Task: estimate the ML-DFT-r2SCAN result for Li2Sc4Cr3Cu4Ni11 (P3m1, trigonal).
Answer: density of states at the Fermi energy 0.564 per eV per atom

Task: estimate the ML-r2SCAN+rVV10 result for SiSnBiAsPd4 (Pmmn, orthorhombic).
Answer: density of states at the Fermi energy 0.357 per eV per atom

Q: What does ML-DFT-r2SCAN give for Cu3Mg2Al8 (Cmmm)?
A: The density of states at the Fermi energy is 0.275 per eV per atom.

Q: What does ML-r2SCAN+rVV10 give for CaSr2GeO (P4/mmm, tetragonal)?
A: The density of states at the Fermi energy is 0.0079 per eV per atom.

Task: estimate the ML-DFT-r2SCAN result for Y3Si2Co3 (P-62m).
Answer: density of states at the Fermi energy 0.509 per eV per atom

Q: What does ML-DFT-r2SCAN give for Ti4NbCo3 (Pmmm, orthorhombic)?
A: The density of states at the Fermi energy is 0.73 per eV per atom.

Task: estimate the ML-DFT-r2SCAN result for Ca2LaAl (P4mm, tetragonal).
Answer: density of states at the Fermi energy 0.578 per eV per atom

Task: estimate the ML-DFT-r2SCAN result for Ba2Pd4Ga3Sn (P-4m2, tetragonal).
Answer: density of states at the Fermi energy 0.509 per eV per atom